Surrogate-model predictions

With ML-r2SCAN+rVV10, we obtain for tetragonal Ti₅Si₄(001) deposited on cubic HfIr₃(111) a work of separation of 4.5 J/m².